At the ML-HSE06 level, VSn3Te10Pt (space group Cm) shows a predicted band gap of 0.00 eV.

According to ML-HSE06, Ba6Sc3In2GaO15 (space group C2/c) has a predicted band gap of 4.45 eV.

At the ML-HSE06 with spin-orbit coupling level, Sr3BiAs (space group P63/mmc) shows a predicted band gap of 0.50 eV.

At the ML-G0W0 with spin-orbit coupling level, Cs5K2Li8Sb10 (space group C2/m) shows a predicted band gap of 0.77 eV.

At the ML-HSE06 level, SbAsTe3 (space group P31c) shows a predicted band gap of 0.53 eV.

According to ML-HSE06, Mn3FeCo3S8 (space group Cm) has a predicted band gap of 0.94 eV.

According to ML-HSE06, Fr2CaMgSb2 (space group P-4m2) has a predicted band gap of 1.63 eV.

At the ML-HSEsol level, BaMg8Hg16Cd7S32 (space group I-42m) shows a predicted band gap of 1.70 eV.

At the ML-HSE06 level, Gd2Li2OsO6 (space group P-31m) shows a predicted band gap of 1.53 eV.

According to ML-HSE06, GaRh2VO6 (space group R3) has a predicted band gap of 2.49 eV.

At the ML-HSE06 level, Mg2Pt2SnGe (space group P4mm) shows a predicted band gap of 0.00 eV.

According to ML-HSE06, EuGa3O6 (space group C2/c) has a predicted band gap of 3.48 eV.